Rough figures, taken from calculations and perturbed at random.

Turning to F on O's site next to interstitial H in cubic Y2O3 (Ia-3), the approximate HSE trap level E$_{t}$ − E$_{v}$ (−2/−1) amounts to about 5.6 eV.
The approximate HSE number for the trap level E$_{t}$ − E$_{v}$ (−1/+5) of Ta substituting for Zr complexed with C substituting for O (TaZr–CO) in monoclinic zirconia is 2.53 eV.
The short answer is that the approximate HSE trap level E$_{t}$ − E$_{v}$ (0/+1) for Si on C's site next to vanadium (V, which isn't a vacancy) on Si's site in 4H-SiC (P63mc) is about 1.47 eV.
Note on N on C's site next to S on C's site in 4H-SiC (P63mc): trap level E$_{t}$ − E$_{v}$ (+1/+2) with approximate HSE is 2.78 eV.
In approximate r²SCAN, the trap level E$_{t}$ − E$_{v}$ (−1/0) associated with Al on Ga's site next to Zn on Ga's site in InGaZnO4 (P2/m, an ordered alloy) is -0.15 eV.
This section concerns Sc substituting for Si complexed with Ga substituting for Si (ScSi–GaSi) in 4H-silicon carbide, whose trap level E$_{t}$ − E$_{v}$ (−2/−1) in approximate HSE is about 0.98 eV.
For the trap level E$_{t}$ − E$_{v}$ (0/+1) of the O self-interstitial complexed with the O self-interstitial ($\mathrm{O_{i}}$–$\mathrm{O_{i}}$) in alpha-alumina, approximate PBE0 yields 2.14 eV.
Within the approximate r²SCAN approximation, the trap level E$_{t}$ − E$_{v}$ (+1/+3) for an interstitial H atom complexed with an O vacancy defect ($\mathrm{H_{i}}$–$\mathrm{v_{O}}$) in hexagonal lanthanum oxide (P$\bar{3}$m1) (remark: the atom fills the vacancy) takes the value 1.61 eV.
This section concerns In substituting for Sn complexed with In substituting for Sn (InSn–InSn) in tetragonal rutile tin dioxide, whose trap level E$_{t}$ − E$_{v}$ (−2/−1) in approximate HSE is 0.8 eV.
For a system consisting of the O self-interstitial complexed with Zr substituting for Y ($\mathrm{O_{i}}$–$\mathrm{Zr_{Y}}$) in cubic yttrium oxide (Ia$\bar{3}$), the approximate r²SCAN trap level E$_{t}$ − E$_{v}$ (−1/+1) is 0.78 eV.
Note on an interstitial F atom complexed with S substituting for C ($\mathrm{F_{i}}$–$\mathrm{S_{C}}$) in 4H-silicon carbide: trap level E$_{t}$ − E$_{v}$ (0/+1) with approximate r²SCAN is 2.34 eV.
Our approximate HSE estimate of the trap level E$_{t}$ − E$_{v}$ (0/+1) for Ge substituting for Si complexed with Al substituting for Si (GeSi–AlSi) in alpha-quartz silica is 0.0 eV.
For interstitial H next to interstitial O in α-quartz SiO2 (P3221) (remark: H_i–O_i(-3) may not be converged; at or just beyond a band edge in HSE06), we find the approximate HSE trap level E$_{t}$ − E$_{v}$ (−3/−1) to be about 7.9 eV.
The entry for a substitutional P dopant complexed with a substitutional P dopant (PGe–PGe) in germanium records the approximate r²SCAN trap level E$_{t}$ − E$_{v}$ (0/+1) as 0.22 eV.
For Zn substituting for Al complexed with C substituting for Al (ZnAl–CAl) in corundum (alumina) (remark: C_Al–Zn_Al(-3) has rearranged away from the named sites; the host may rearrange around C_Al–Zn_Al(-3)), approximate HSE gives the trap level E$_{t}$ − E$_{v}$ (−3/−2) as about 6.03 eV.
